Estimates, from a fitted model

Columns: ML-estimated formation enthalpy [eV per atom]; ML-estimated θ_D [K]
Ga$_{1.01}$Cu$_{0.5}$Se$_{2.5}$ = -0.56, 230
Sn0.9956Te0.8Se0.2 = -0.32, 200
ErCoS3 = -1.39, 320
Eu$_{6}$Rb$_{2}$Se$_{6}$ = -2.08, 190
LuS$_{2}$ = -1.87, 290
GeMn$_{7}$O$_{12}$ = -2.03, 530
Ba$_{3}$H$_{8}$I$_{4}$O$_{10}$P$_{2}$ = -1.89, 210
TlNaTe2 (I-4m2) = -0.51, 120
Na2GeBr4Cl2 = -1.31, 150
Ga$_{16}$In$_{6}$Ir$_{7}$ = -0.38, 260
AgPO2F2 = -2.11, 230
O$_{3}$Sb$_{4}$ = -0.97, 240
Co$_{2}$P$_{5}$ = -0.45, 640
Rb2B7 = -0.09, 570
Cl$_{9}$K$_{2}$NaPrSc = -2.41, 210
Ca$_{3}$Se$_{6}$W (P2$_{1}$/c, monoclinic) = -1.40, 210
CaH4I2O2 = -1.34, 190
AlDyPd$_{4}$ = -0.88, 290
Ba2Se3 = -1.83, 180
Co3Os2PtO8 = -1.15, 380
In4Se5 = -0.59, 190
Br$_{3}$Lu = -2.12, 140
HTi = -0.39, 590
Ba$_{8}$F$_{23}$H$_{2}$In$_{3}$ = -3.47, 240
CeK$_{8}$O$_{6}$ = -1.92, 320
MgPt = -0.80, 300
BrH$_{4}$O$_{8}$S$_{2}$Sc = -1.64, 320
Ag$_{2}$BiF$_{18}$S$_{2}$Sb = -1.89, 170
N$_{6}$Zr$_{5}$ = -1.81, 590
Cu$_{3}$O$_{7}$Sr$_{2}$Y = -2.16, 440
Ag3AlF6 = -2.23, 250
DyBiO3 (Pnma) = -2.53, 300